Surrogate-model predictions

α-Al₂O₃ (No. 167), Fe(Al)–Hᵢ center | ML-estimated HSE | binding energy (positive if they attract) (between neutral defects): 3.04 eV
4H-SiC (P63mc), Al on Si's site next to I on C's site | ML-estimated HSE | binding energy (positive if they attract) (Al_Si(-1) + I_C(0) → Al_Si–I_C(-1)): 0.75 eV
monoclinic HfO2 (P21/c), N on O's site next to interstitial K | ML-estimated HSE | binding energy (positive if they attract) (N_O(-1) + K_i(+1) → N_O–K_i(0)): 0.37 eV
diamond cubic Si (No. 227), Mg(Si)–N(Si) center | estimated HSE | binding energy (positive if they attract) (Fermi level at mid-gap): 2.5 eV
ZnTe (No. 216), Hf(Zn)–Crᵢ center | ML-estimated HSE | binding energy (positive if they attract) (Hf_Zn(+2) + Cr_i(0) → Hf_Zn–Cr_i(+2)): 0.35 eV
HfZrO₄ (No. 7), Al(Hf)–Feᵢ center, ordered alloy | estimated HSE | binding energy (positive if they attract) (Al_Hf(-1) + Fe_i(-1) → Al_Hf–Fe_i(-2)): 0.37 eV
cubic Y2O3 (Ia-3), B on Y's site next to Zr on Y's site | estimated HSE | binding energy (positive if they attract) (B_Y(-1) + Zr_Y(0) → B_Y–Zr_Y(-1)): 0.86 eV
cubic diamond (C), Ge(C)–Naᵢ center | ML-estimated HSE | binding energy (positive if they attract) (between neutral defects): -0.12 eV
CuAu-I ordered InGaAs₂, Al(In)–Clᵢ center, ordered alloy | ML-estimated HSE | binding energy (positive if they attract) (Fermi level at the valence band's top): 0.32 eV
cubic BAs, Sr(B)–Niᵢ center | ML-predicted HSE | binding energy (positive if they attract) (Fermi level at the valence band's top): 0.55 eV
α-GaN, Ca(Ga)–K(Ga) center | estimated HSE | binding energy (positive if they attract) (Ca_Ga(-1) + K_Ga(0) → Ca_Ga–K_Ga(-1)): 0.46 eV
2H-MoS₂ (No. 194), Si(Mo)–Sn(Mo) center | surrogate HSE | binding energy (positive if they attract) (Fermi level at the conduction band's bottom): -0.99 eV